Machine-learning estimates, not calculations

a film of tetragonal tantalum phosphide (001) on cubic Laves phase ScNi₂(100) was studied in ML-r²SCAN+rVV10, where its work per unit area to separate the interface into two free surfaces equals 4.87 J/m².
a film of rutile iridium oxide (100) on hexagonal niobium nitride (10-10) was studied in ML-r²SCAN+rVV10, where its work per unit area to separate the interface into two free surfaces equals 1.49 J/m².